Hf4S2GeTe (space group P-6m2) | ML-DFT-r2SCAN | ħω_p: 3.39 eV
V₈Zn₈IrPdAu₄ (space group Immm, orthorhombic) | ML-DFT-r2SCAN | ħω_p: 2.40 eV
Y₃Sc₃Fe₂Si₆ (space group Immm, orthorhombic) | ML-DFT-r2SCAN | ħω_p: 1.51 eV
La₂GdHfP₄ (space group P2/m, monoclinic) | ML-DFT-r2SCAN | ħω_p: 3.67 eV
AlTa₆Nb₂ (space group C2/m, monoclinic) | ML-DFT-r2SCAN | ħω_p: 3.93 eV
Ti₁₂P₂N₃O₂ (space group P3̄m1, trigonal) | ML-DFT-r2SCAN | ħω_p: 2.47 eV
ThSb (space group Pnma, orthorhombic) | ML-DFT-r2SCAN | ħω_p: 2.65 eV
V₉Co₃Ag₆Pd₄ (space group Cmcm, orthorhombic) | ML-DFT-r2SCAN | ħω_p: 2.40 eV
Tb₂Mg₃Co₂ (space group Cmmm, orthorhombic) | ML-DFT-r2SCAN | ħω_p: 3.20 eV
CoRu₃ (space group Cmmm, orthorhombic) | ML-DFT-r2SCAN | ħω_p: 5.97 eV
Sn₂Ge₄SbIr₄Au₄ (space group R3̄m, rhombohedral) | ML-DFT-r2SCAN | ħω_p: 4.50 eV
FeNi₆In (space group P1̄, triclinic) | ML-DFT-r2SCAN | ħω_p: 4.92 eV
EuRhIn₂ (space group Cmcm, orthorhombic) | ML-DFT-r2SCAN | ħω_p: 3.69 eV
Na8Zn2Ge3 (space group R-3c) | ML-DFT-r2SCAN | ħω_p: 1.04 eV
La₂PtAg (space group P2₁/m, monoclinic) | ML-DFT-r2SCAN | ħω_p: 3.86 eV
Zr₁₀CN₁₀ (space group P4mm, tetragonal) | ML-DFT-r2SCAN | ħω_p: 6.04 eV
La₂Au₂Ga₃ (space group C2/m, monoclinic) | ML-DFT-r2SCAN | ħω_p: 3.76 eV
Nb₂WGe₆ (space group C222, orthorhombic) | ML-DFT-r2SCAN | ħω_p: 2.61 eV
Zn₂Rh₄Ir₂B (space group I4/mmm, tetragonal) | ML-DFT-r2SCAN | ħω_p: 4.95 eV
Zr14Nb7Ga2B43 (space group P1) | ML-DFT-r2SCAN | ħω_p: 3.49 eV
AuSiMn (space group Pnma, orthorhombic) | ML-r2SCAN+rVV10 | ħω_p: 3.47 eV
La₂YSn₂ (space group P4/mbm, tetragonal) | ML-DFT-r2SCAN | ħω_p: 1.99 eV
Pd3Te4 (space group R-3m) | ML-r2SCAN+rVV10 | ħω_p: 4.92 eV
MgCu₁₀Ga₂ (space group Fmmm, orthorhombic) | ML-DFT-r2SCAN | ħω_p: 6.03 eV